formula & symmetry & system & functional & result \\
\hline
LaMgPt & Pnma & (101) facet & ML-RPBE & DFT (RPBE) adsorption energy for H* -0.52 eV \\
Cu$_4$Pd$_3$Ti$_2$ & C2/m & (001) facet & ML-r²SCAN & adsorption energy E$_{ads}$ of H at the r2SCAN level -0.56 eV \\